Y3Ni4B12Pd3 in R-3m | ML-r²SCAN (remark: without LO-TO splitting) | highest optical phonon frequency at Γ 929 1/cm
Al$_2$Cr$_6$Te$_9$Ir$_2$O$_{33}$ in P2$_1$/c | ML-r²SCAN | bulk elastic modulus 87 GPa
Al0.0625Ga0.9375N/Mg0.375Zn0.625O on GaN(0001) | ML-HSE06 + SOC (remark: this method failed a lab check) | valence band lineup (Al$_{0.0625}$Ga$_{0.9375}$N measured from Mg$_{0.375}$Zn$_{0.625}$O) 0.21 eV
GaKO$_2$ in Fd$\bar{3}$m | ML-r²SCAN | predicted VBM–CBM gap 3.30 eV
Sc$_2$Mg$_2$Cs$_2$CO$_8$ in P3 | ML-r²SCAN | effective mass of a hole (m*$_h$) 7.4 m₀
Ta$_2$LaGe$_2$ in I4/mmm, (100) face | ML-RPBE | ΔE_OH* (RPBE) -2.09 eV
Hg$_{12}$In$_2$O$_3$F$_{24}$ in P6$_3$mc, temperature: 300 K | ML-r2SCAN+U | isotopically pure lattice thermal conductivity 0.90 W/(m·K)
interface of LaInO$_3$ with LaYO$_3$ grown on AgTaO$_3$(001) | an ML model of a dielectric-dependent hybrid + SOC (remark: this method failed a lab check) | conduction band lineup (LaYO$_3$ measured from LaInO$_3$) 1.75 eV
YSr$_2$S$_3$ in I4/mmm | ML-HSE | predicted VBM–CBM gap 0.00 eV
P-31m InSiTe3(0001) on F-43m AlN(110) | ML-r2SCAN+rVV10 with HSE06 band edges | valence band lineup (InSiTe$_3$ measured from AlN) 1.26 eV
CaBa$_3$Sb$_2$O$_9$ in P$\bar{3}$m1 | ML-r²SCAN | effective mass of a hole (m*$_h$) 2.46 m₀
Pd$_2$V$_2$N in R$\bar{3}$m | ML-r²SCAN | E$_f$ -0.68 eV atom⁻¹
arsenic-antimony-selenium-sulfur glass (32 at.% As, 1 at.% Sb, 46 at.% Se and 21 at.% S) | ML-HSE (remark: a learned potential made the glass) | predicted electronic band gap ignoring tail states 2.29 eV
RaCu4Si2 in Pmmm, neutral Ra vacancy, Ra-rich | ML-r²SCAN | defect formation energy 2.25 eV
W$_6$Pt$_3$Al$_2$ in P4/nbm | ML-r²SCAN | bulk elastic modulus 265 GPa
BeSc$_{10}$Te$_6$Se$_{10}$ in P2$_1$ | ML-r2SCAN+rVV10 | bulk elastic modulus 47.7 GPa
Cd (0001)/C49-type TiSi$_2$ (111) stack | ML-r2SCAN+rVV10 (remark: this method failed a lab check) | interfacial work of separation 1.11 J/m2
Ge-Sn-W-O glass (cation ratio Ge:Sn:W = 40:36:24) | ML-r2SCAN with HSE06's shift (remark: a learned potential made the glass; this method failed a lab check) | predicted Tauc gap 3.95 eV
Tc3Y on amorphous ZrO2 | ML-r²SCAN (remark: a learned potential made the glass; this method failed a lab check) | effective workfunction Φ$_{eff}$ 3.67 eV
Heusler AlCuAu$_2$, (110) face | an ML model of the study of adsorption in HSE06 (starting from r2SCAN's structures) | HSE06-calculated chlorine adsorption energy ΔE_Cl -1.05 eV
Sr$_2$Cs$_2$S$_3$ in R$\bar{3}$m | ML-r2SCAN+rVV10 | G-modulus 13.2 GPa
Ga$_4$Mg$_2$Ca$_3$ in C2/m | ML-r²SCAN | Drude plasma energy ħΩ_p 3.41 eV
interface of Al$_{0.75}$Ga$_{0.25}$As$_{0.25}$Sb$_{0.75}$ with InAlAs (In fraction 0.875) grown on InP(001) | ML-HSE06 + SOC (remark: this method failed a lab check) | valence band lineup (Al$_{0.75}$Ga$_{0.25}$As$_{0.25}$Sb$_{0.75}$ measured from In$_{0.875}$Al$_{0.125}$As) 0.33 eV
Ti5Fe7AgP2W in C2 | ML-r²SCAN | bulk elastic modulus 159 GPa
Ru$_2$GeSi in Pmn2$_1$, Ge–Si antisite pair, charge: 0 | ML-r²SCAN | formation energy of a pair of neighbouring anti-site defects -0.02 eV
Au$_2$Cu$_3$K in P6/mmm, (20$\bar{2}$1) face | ML-r²SCAN | E$_{surf}$ 0.82 J/m2
CeRb$_3$P$_2$S$_8$ in P2$_1$, neutral sulfur vacancy, μ_S at the S-rich limit | ML-r2SCAN+rVV10 | defect formation energy 1.41 eV
YHf2N4 in I-42d, (102) surface | ML-GGA-PBEsol | E$_{surf}$ 1.41 J/m2
MgSrF$_4$ in Cmc2$_1$, selenium substituting for fluorine, in the growth regime where the defect forms most readily | ML-r2SCAN with HSE06 band edges (remark: further charges may be stable) | formation energy with the Fermi level at midgap 2.64 eV
amorphous Ga48In37Zn15 oxide | ML-r²SCAN (remark: a learned potential made the glass) | static dielectric constant 13.6
Ba3YFeO6 in R-3c | ML-r2SCAN+U | bulk elastic modulus 103 GPa
CrTi$_5$O$_{12}$ in C2/m, temperature: 300 K | ML-r2SCAN+U+rVV10 | isotopically pure lattice thermal conductivity 5.4 W/(m·K)